Estimates from a network trained on simulations for materials that may not exist:

| Crystal | Functional | Remark | Formation energy [eV/atom] |
|---|---|---|---|
| a-Si20Ga7Sb59Se14 | ML-r²SCAN+D3 | a learned potential made the glass | -0.03 |
| amorphous 91.9SiO2–4.3Ta2O5–3.8La2O3 (mol%) | ML-DFT-r2SCAN | a learned potential made the glass | -2.98 |
| a-Sb12Ge9S63Te16 | ML-r²SCAN+D3 | a learned potential made the glass | -0.08 |
| amorphous Si85Ta9Ti6 oxide | ML-DFT-r2SCAN | a learned potential made the glass | -2.94 |
| amorphous 74.7TiO2–9.9Sc2O3–15.4SiO2 (mol%) | ML-DFT-r2SCAN | a learned potential made the glass | -2.97 |
| amorphous Ge35Mg11Se35S19 | ML-r²SCAN+D3 | a learned potential made the glass | -0.38 |
| a-Si0.52Al0.26Ta0.22O1.053N0.618 | ML-DFT-r2SCAN | a learned potential made the glass | -2.18 |
| amorphous Al52La22Si18Ta8 oxide | ML-DFT-r2SCAN | a learned potential made the glass | -3.24 |
| amorphous As47Si28Se25 | ML-r²SCAN+D3 | a learned potential made the glass | -0.10 |
| amorphous Sb96Ta4 oxide | ML-DFT-r2SCAN | a learned potential made the glass | -1.79 |
| amorphous 57La2O3–26Y2O3–17Al2O3 (mol%) | ML-DFT-r2SCAN | a learned potential made the glass | -3.45 |
| a-Sb44Se50Te6 | ML-r²SCAN+D3 | a learned potential made the glass | -0.15 |
| a-Tl30As26Se44 | ML-r²SCAN+D3 | a learned potential made the glass | -0.29 |
| amorphous Ge9As7S84 | ML-r²SCAN+D3 | a learned potential made the glass | -0.05 |
| a-As43Ga15Te42 | ML-r²SCAN+D3 | a learned potential made the glass | -0.02 |
| a-Ge27As73 | ML-r²SCAN+D3 | a learned potential made the glass | -0.03 |